Estimated by a model fitted to DFT

Formula  Method  Remark  Work of separation [J/m²]
V3Ge(111)/hexagonal MoS2(0001) junction  ML-r2SCAN+rVV10  this method failed a lab check: work of separation  1.53
MoC(10-10)/Pa(110) junction  ML-r2SCAN+rVV10  -  5.32
Rb2S(111)/RbCl(110) junction  ML-r2SCAN+rVV10  -  0.24
Bi(0001) on In2O3(01−12) (corundum structure)  ML-r2SCAN+rVV10  this method failed a lab check: a work of adhesion's change between two substrates  0.59
Sb2Se3(101)/AgLaOS(001) junction  ML-r2SCAN+rVV10  -  0.68
BaS(100)/Sr4As2O(101) junction  ML-r2SCAN+rVV10  -  0.75
Ta2Se3(10-1)/VNi3(001) junction  ML-r2SCAN+rVV10  -  1.95
hexagonal Co(0001)/Sr2GeSe4(100) junction  ML-r2SCAN+rVV10  this method failed a lab check: work of separation  0.89
TiSi2(111) (Fddd)/Pd(110) junction  ML-r2SCAN+rVV10  -  4.63
P63/mmc Zr(10-11) on Pnma LaScO3(100)  ML-r2SCAN+rVV10  this method failed a lab check: work of separation  2.14
interface between Pt3Sn(111) and TaB(101)  ML-r2SCAN+rVV10  this method has passed no lab check, and failed one on pairs that react  3.9
P63/mmc BaAgSb(10-10) on Fm-3m Na2Te(110)  ML-r2SCAN+rVV10  -  0.46